Estimates, from a fitted model

# ML-estimated dielectric constant ε_∞; ML-estimated Debye temperature Θ_D [K]; ML-estimated polycrystalline bulk modulus [gigapascals]; ML-estimated band gap [eV]
Ba2 Ca2 Fe12 O22: 4.6 450 121 2.06
Br1 Cl12 Co3 Li7: 3.0 278 28.5 3.82
CaBr₀.₆Cl₁.₄: 2.8 224 23.3 7.03
N5 P1 V1: 5.6 483 52 1.85
CdB2O4: 3.0 555 159 5.10
Fe1 Ga2 Nb2 S14 V2: 9 286 37.7 0.88
Pb0.42Sn0.58Se: 27 188 50 0.21
Al₀.₃₈₄B₀.₂₅₆In₀.₁₃Ga₀.₂₃N: 4.6 713 196 4.02
Y2W4O15: 3.3 296 54 4.03
Ge1 Li1 O5 Sb1: 3.2 481 98 4.49
Cs2LaNi2F9: 2.2 288 44.0 5.04
Gd₁.₉₈Ho₀.₀₂Te₃: 13 197 53 0.67
Fe2 O8 W3: 5.7 381 154 1.10
C₀.₉O₀.₁: 4.8 720 73 2.13
CdSb2F12: 2.1 246 24.3 5.93
Ba₂.₅₆La₁.₄₄Bi₃: 14 152 35.6 0.05
TlGaO2: 4.6 242 67 3.16
Ge2 Mn3 Si2 Te15 Zn6: 10 188 36.4 1.18
Cd0.4Mg0.6As2: 10 245 45.4 1.39
O6 Sn3 Sr9 Tb2: 8 293 61 0.78
K1 Li2 Sb1: 6.4 271 21.3 1.49
Au1 F5 Zn1 (C2/c): 2.7 231 28.9 3.44
Sb₁.₆Ga₀.₄Se₃: 14 186 35.1 1.08
Ba3 O7 Ti2: 4.4 374 104 3.56